crystal & symmetry & case & functional & E$_{surf}$ [J m-2] \\
\hline
BaPdGe & F-43m & (110) surface & ML-r2SCAN meta-GGA & 0.5 \\
orthorhombic Zn$_4$SiN$_4$ & Cmcm & (001)-oriented surface & ML-r2SCAN+rVV10 & 1.4 \\
orthorhombic BiSr$_2$KO$_5$ & Immm & (100)-oriented surface & ML-r2SCAN meta-GGA & 0.8 \\
orthorhombic Zn$_6$TlCo$_2$La$_3$ & Cmmm & (151)-oriented surface & ML-r2SCAN+rVV10 & 1.2 \\
LaB2C & R-3m & (0001) surface & ML-r2SCAN meta-GGA & 1.4 \\
Y4NbN5 & R-3m & (01-18) surface & ML-r2SCAN meta-GGA & 1.1 \\
Nowotny chimney-ladder Rh$_{17}$Ge$_{22}$ & - & (110)-oriented surface & ML-DFT (PBEsol) & 1.4 \\
trigonal TiAgP$_4$Te$_6$ & P3 & (0001)-oriented surface & ML-r2SCAN meta-GGA & 0.1 \\